Machine-learning estimates for known or invented materials (not first-principles results).

ML-HSE run on calcium fluoride (CaF₂) [#225], lithium incorporated on the calcium sublattice (LiCa) (remark: further charges may be stable) finished: trap level Et − Ev (0/−) = 1.16 eV
ML-r²SCAN run on intermetallic WFe₄Pd₅ [#123], neutral palladium vacancy (VPd), Pd-rich finished: defect formation enthalpy ΔHf = 1.86 eV
ML-r2SCAN+rVV10 run on C7H11TaO4S [P-1] finished: me* = 9.6 m0
ML-r²SCAN run on ScNi5 on AlSb(001) finished: interfacial energy σ = 0.18 J m⁻²
ML-r2SCAN+rVV10 run on non-crystalline Al₀.₄₂P₀.₃₃Mg₀.₂₅O₁.₇ (remark: a learned potential made the glass) finished: mass density (ρ) = 2.82 g/cm^3
ML-HSE06 + spin-orbit coupling run on In0.1875Al0.625Ga0.1875As/AlAs0.3125P0.6875 on GaAs(110) (remark: this method failed a lab check) finished: conduction-band edge of the second layer above that of the first layer = -0.30 eV
ML-r2SCAN+rVV10 with HSE06 band edges run on Tl(0001) on TeO2(100) (paratellurite structure) finished: electron injection barrier = 1.50 eV
ML-r²SCAN run on AuScTe₂ (gold scandium telluride) [#38], (111) surface plane finished: E_surf = 0.33 J m⁻²
ML-GGA-PBEsol run on Pd5Bi6 [Immm], (011) surface finished: workfunction = 4.21 eV
ML-r2SCAN+rVV10 with HSE06 band edges run on R-3c TeO3(01-12) on F-43m ZnTe(100) finished: valence-band edge of the film above that of the substrate = -2.71 eV
ML-r2SCAN with HSE06 band edges run on Fe3Pt on ZnO(000-1) (remark: this method failed a lab check) finished: electron injection barrier = 0.16 eV
ML-r2SCAN+rVV10 run on tetragonal HgCdTe₂(100) [zincblende (110)] on a cubic BeS(110) substrate (remark: this method failed a lab check) finished: work of separation W_sep = 0.14 J m⁻²
ML-r²SCAN run on CsF₃MoO₂ [#74] finished: high-frequency dielectric constant ε∞ (r2SCAN) = 2.49
ML-r2SCAN with hybrid band edges run on interface between a-Sc₀.₆Si₀.₄O₁.₇ and GaN (remark: a learned potential made the glass; this method failed a lab check) finished: conduction-band offset ΔEc (insulator minus the semiconductor) = 2.78 eV
ML-r2SCAN with hybrid band edges run on interface between a-Al₀.₅Sr₀.₅O₀.₇₆N₀.₃₃ and 4H-SiC (remark: a learned potential made the glass; this method failed a lab check) finished: conduction-band offset ΔEc (insulator minus the semiconductor) = 0.04 eV
ML-r2SCAN+rVV10 with HSE06 band edges run on Ti(0001)–ML HfS₂ interface (remark: this method failed a lab check) finished: electron injection barrier = 0.56 eV
ML-r2SCAN+rVV10 run on ζ-Fe2N-type W₂C(101) covered by Ir(111) (remark: this method failed a lab check) finished: work of separation W_sep = 4.64 J m⁻²
ML-r²SCAN run on AsCdSiS4 [P4/nnc] finished: static dielectric constant ε0 = 10.5
ML-r²SCAN run on Bi in Cu at 400 K finished: GB segregation free energy = -1.05 eV
ML-r2SCAN+rVV10 run on gallium(III) telluride (Ga₂Te₃) [#44] (remark: without LO-TO splitting) finished: highest Γ-point phonon frequency = 237 cm^-1
ML-r2SCAN+rVV10 run on tetragonal W₅Si₃(110) on a tetragonal BaSrTi₂O₆(100) [perovskite (110)] substrate (remark: this method failed a lab check) finished: work of separation W_sep = 1.90 J m⁻²
ML-HSE run on Zr2SnSe5 [P3m1] finished: predicted E_gap = 0.46 eV
ML-r²SCAN run on Pb3Ta on amorphous HfO2 (remark: a learned potential made the glass) finished: unrelaxed work of adhesion = 0.33 J m⁻²
ML-r²SCAN run on CoSi contact on GaN(0001̄) finished: interfacial energy σ = 1.79 J m⁻²